InZnScS3O (space group Imma, No. 74) by ML-r²SCAN+U (remark: without LO-TO splitting) => highest Γ-point phonon frequency 534 cm^-1
Ac4Si2SeS (space group P2/m, No. 10) by ML-DFT-HSE06 => predicted VBM–CBM gap 0.00 eV
Y3Ba4F17 (space group P1, No. 1) by ML-DFT-HSE06 => predicted VBM–CBM gap 9.11 eV
SrMnSbF (space group P4/nmm), Mn and Sb on each other's sites, charge: 0 by ML-DFT-r2SCAN => energy cost of swapping two nearby atoms 5.31 eV
a-Al2O3 covered by crystalline Os3Al by ML-DFT-r2SCAN (remark: a learned potential made the glass; this method failed a lab check) => effective work function (EWF) 4.72 eV
glassy (SiO2)0.818(La2O3)0.077(BaO)0.077(K2O)0.028 by ML-r²SCAN+rVV10 (remark: a learned potential made the glass) => modulus of elasticity in tension 60 GPa
amorphous Zr17.1Al13.5Si5O64.4 by ML-DFT-r2SCAN (remark: a learned potential made the glass) => dielectric constant κ (static) 14.4
monolayer GaTe on ZrC(100) by ML-r²SCAN+rVV10 with HSE06 band edges (remark: this method failed a lab check) => n-type Schottky barrier height 0.49 eV